Rough figures, taken from calculations and perturbed at random

When the Si_Hf-Sr_Hf pair in HfZrO4 (Pc) (an ordered alloy) is calculated with approximate HSE06 (remark: the host may rearrange around Si_Hf–Sr_Hf(0)), the binding energy for Si_Hf(0) + Sr_Hf(0) → Si_Hf–Sr_Hf(0) is 2.05 eV.
When Ti substituting for Hf with the V_Hf defect as its nearest neighbour in HfO2 (Pca21) is calculated with approximate HSE06 (remark: the host may rearrange around Ti_Hf–v_Hf(0); the host may rearrange around Ti_Hf–v_Hf(-1); Ti_Hf–v_Hf can rearrange into a lower defect), the transition level above valence band (0/-1) is 1.57 eV.
We ran approximate HSE06 on the Zn-on-Ga substitution next to Al substituting for Ga in wurtzite GaN and found that its E(0/-1) − E_VBM is 0.49 eV.
We ran approximate HSE06 on one Ga atom in place of a host Al atom directly beside Mg substituting for Al in alpha-Al2O3 (R-3c) and found that its ε(+1/0) above the valence band maximum is 0.02 eV.
When N on O's site next to Si on Hf's site in hafnon (HfSiO4) is calculated with approximate HSE06 (remark: N_O–Si_Hf(+4) may not be converged), the energy of the +4/+3 transition below the conduction band bottom is 6.83 eV.
We ran approximate HSE06 on the Li_Zn-Sn_In pair in crystalline InGaZnO4, with Ga and Zn ordered in rows and found that its complex binding energy for total charge 0 is 0.24 eV.
We ran approximate r2SCAN on the B interstitial [+3] in wurtzite BeO (remark: r2SCAN's barrier changed by +0.32 eV from the smaller supercell to the larger, so it may not be converged in the cell's size) and found that its energy barrier for diffusion (excluding formation) (in all three dimensions) is 2.25 eV.
When Be occupying one Al site and a single Li atom replacing Al on neighbouring sites in wurtzite AlN (P63mc) is calculated with approximate HSE06, the pair binding energy at total charge +1 is 0.6 eV.
We ran approximate HSE06 on Mg on Zr's site next to a vacancy of O in monoclinic ZrO2 (remark: the host may rearrange around Mg_Zr–v_O(+2)) and found that its thermodynamic +2/0 level above the valence band is 1.22 eV.
When O on the N sublattice and P at a site normally held by Si side by side in β-Si3N4 is calculated with approximate HSE06, the E(0/-2) − E_VBM is 4.79 eV.
When lithium substituting for gallium paired with a Sn_Ga substitution in beta-Ga2O3 (C2/m) is calculated with approximate HSE06, the binding energy (positive if they attract) (Fermi level at the conduction band's bottom) is 1.06 eV.
We ran approximate HSE06 on substitutional Al on the Si sublattice in 4H-SiC and found that its transition level above valence band (0/-1) is 0.7 eV.
We ran approximate HSE06 on a vacant O site and C on the O sublattice on neighbouring sites in bixbyite In2O3 and found that its binding energy (attraction positive) for C_O(+2) + v_O(+1) + 3 e⁻ → C_O–v_O(0) is 1.53 eV.
We ran approximate HSE06 on a nearest-neighbor pair of a H interstitial and Hf replacing a La atom in A-La2O3 (remark: a level of Hf_La–H_i(-1) may be missing) and found that its 0/-1 level, VBM-referenced is 5.65 eV.
When vacancy-assisted N on O sites (with V_O) [+1] in litharge-type SnO is calculated with approximate r2SCAN, the diffusion barrier (within the (0 0 1) plane) is 1.08 eV.
When the first-neighbour pair formed by one C atom in place of a host O atom and the K_i defect in α-quartz SiO2 is calculated with approximate HSE06, the +1/0 thermodynamic level (from VBM) is 3.28 eV.
When Al substituting for Zn paired with Ag occupying one Zn site at nearest-neighbour distance in wurtzite ZnO is calculated with approximate HSE06, the binding energy of the pair in charge state 0 is 0.21 eV.
When Ga substituting for Si in the first coordination shell of B at a site normally held by Si in silicon is calculated with approximate HSE06, the thermodynamic 0/-1 level above the valence band is -0.06 eV.
When C on Ge's site next to C on Ge's site in germanium is calculated with approximate HSE06, the binding energy of the pair in charge state -2 is -0.66 eV.
When Mo in place of one W atom next to N substituting for Se in 2H-WSe2 is calculated with approximate HSE06, the 0/-1 level, VBM-referenced is 0.51 eV.
We ran approximate HSE06 on Al replacing a Sc atom next to a N atom occupying an O site in cubic Sc2O3 and found that its energy released by the reaction Al_Sc(0) + N_O(+2) → Al_Sc–N_O(+2) is 0.4 eV.
We ran approximate r2SCAN on In migration by the interstitial mechanism in TiO2 (I41/amd) (anatase, charge +3) and found that its rate-limiting migration barrier (in all three dimensions) is 0.91 eV.
We ran approximate HSE06 on O on F's site next to a vacancy of F in fluorite CaF2 and found that its pair binding energy at total charge 0 is 0.62 eV.
We ran approximate r2SCAN on diffusing N interstitials in charge state -1 in rhombohedral LaAlO3 and found that its diffusion barrier (in all three dimensions) is 1.18 eV.